Q: What does ML-r2SCAN+rVV10 give for Sn(100) on Mo-ended Mo3Si(001) (A15 structure) (remark: this method failed a lab check)?
A: The work of adhesion (at most twice the metal's surface energy) is 1.2 J/m².